Approximate values from a learned model (not simulated directly).

Within ML-r2SCAN meta-GGA, WNi₁₄Al in #123 is found to have a product of electrical resistivity ρ and carrier mean free path λ of 15.9 ×10⁻¹⁶ Ω m². Y₆Ge₂SbSe₃ in #12 was studied in ML-r²SCAN+rVV10, where its product of electrical resistivity ρ and carrier mean free path λ equals 37.4 ×10⁻¹⁶ Ω m².